About these data: all values are estimated by a machine-learned model of the named method and are neither calculated nor measured. Some random noise has been added.

For interstitial Al at the plane of contact between CoSi and SiGe(110) (remark: an idealized interface), the best-site segregation energy at the estimated r2SCAN level of theory is -2.8 eV.
In estimated r2SCAN, the segregation energy associated with substitutional C on the Si site at the NbAl3 (D022)/Si(001) interface (remark: an idealized interface) is -0.25 eV.
For substitutional Sb at the interface of HfGe on Si(001) (remark: an idealized interface), we find the estimated r2SCAN energy of segregation (dopant at the optimal interface site minus dopant in the semiconductor) to be -1.1 eV.
The estimated r2SCAN data give the solute segregation energy (energy with the dopant at its preferred interface site less that with it in the semiconductor) for Ru at an interstitial site at the interface of Yb on Si(111) (remark: an idealized interface) as -2.65 eV.
For the Li_i defect at the plane of contact between TiSi and Ge(110) (remark: an idealized interface), we find the estimated r2SCAN dopant segregation energy (best interface site relative to the semiconductor interior, negative if the interface is preferred) to be about -0.80 eV.
Property: segregation energy (dopant energy at the best interface site minus that inside the semiconductor); system: a single C interstitial at the interface between Mo3Si and Si(111) (remark: an idealized interface); estimated r2SCAN value: about -1.3 eV.
Q: What is the estimated r2SCAN segregation energy (final minus initial energy as the dopant leaves the semiconductor interior for the best interface site) for Se on the Ge sublattice at the interface between Pt and Ge(110) (remark: an idealized interface)? A: -2.35 eV.
The solute segregation energy (energy with the dopant at its preferred interface site less that with it in the semiconductor) obtained with estimated r2SCAN for the Ca/Si(111) heterointerface hosting the B-on-Si substitution (remark: an idealized interface) is about -0.3 eV.
For a system consisting of an extra Pt atom between lattice sites at the interface of PtGe on Si(111) (remark: an idealized interface), the estimated r2SCAN segregation energy (negative when the best interface site is more stable than a site inside the semiconductor) is about -1.4 eV.
Estimated r2SCAN | Zn substituting for Si in the interfacial region of ScGe/Si(001) (remark: an idealized interface) | segregation energy (dopant energy at the best interface site minus that inside the semiconductor) | -2.0 eV
What does estimated r2SCAN give for the energy of segregation (dopant at the optimal interface site minus dopant in the semiconductor) of the ScGe/SiGe(001) heterointerface hosting one Al atom in place of a host Si atom (remark: an idealized interface)? -1.0 eV.
We consider LaPd3 on Si(001) with Zn on the Si sublattice at the interface (remark: an idealized interface), for which the estimated r2SCAN bulk-to-interface transfer energy (dopant energy at the best interface site minus that in the semiconductor) is -2.2 eV.
Applied to Pt at an interstitial site at an interface site in the amorphous Zr0.8Sc0.2O1.9/Ge(001) stack (remark: an idealized interface; a learned potential made the glass), estimated r2SCAN gives the interfacial segregation energy (energy at the preferred interface site, taking the semiconductor interior as zero) as -0.7 eV.
The estimated r2SCAN result for the interface segregation energy (referenced to the dopant inside the semiconductor, negative if the best interface site attracts it) of the As-on-Si substitution at the buried interface of amorphous TaYO4-covered Si(001) (remark: an idealized interface; a learned potential made the glass) is -0.51 eV.
Method: estimated r2SCAN; property: segregation energy (best interface site versus semiconductor bulk, negative values favour pile-up); structure: Ga on a host lattice site at the plane of contact between BaSi (relaxed from COD 2311051) and Si(001) (remark: an idealized interface); value: -1.1 eV.
The value we adopt for the estimated r2SCAN segregation energy (dopant energy at the best interface site minus that inside the semiconductor) of YGe (CrB type) on Si(001) with a single Ru interstitial at the interface (remark: an idealized interface) is -2.46 eV.
According to estimated r2SCAN, the best-site segregation energy (interface minus semiconductor interior) for the CuGa2/Ge(111) heterointerface hosting Be at a site normally held by Ge (remark: an idealized interface) equals 0.0 eV.
In this work, the interfacial segregation energy for the Ti_i defect where Ti2Cu3 (relaxed from COD 1525232) meets Si(110) (remark: an idealized interface) at the estimated r2SCAN level is about -1.79 eV.
